The numbers that follow are not calculations or measurements: all are machine-learned estimates of what the specified method would give. Some random noise has been added.

This section concerns a single nickel interstitial at the interface that Ge (111) forms with PdSi (MnP type) (remark: an idealized interface), whose energy of segregation (dopant at the optimal interface site minus dopant in the semiconductor) in ML-predicted DFT-r2SCAN is -1.4 eV.
When As on Ge's site next to Ru on Ge's site in zinc-blende SiGe (F-43m, an ordered alloy) is treated with ML-predicted DFT-HSE06, the pairing energy for neutral pair from neutral constituents (positive = bound) is 1.5 eV.
The ML-predicted DFT-HSE06 number for the binding energy (positive if they attract) (between neutral defects) of the Cu-Co pair (Cu(Si)–Coᵢ) in zinc-blende SiGe (F4̄3m, #216, ordered alloy) is about 1.55 eV.
The ML-predicted r2SCAN+rVV10 data give the relaxed work of adhesion for Zn (0001) on W2C (101) with 4.7 atoms of boron per square nanometre between them (remark: this method has passed no lab check, and failed one on pairs that react) as 1.1 J m⁻².
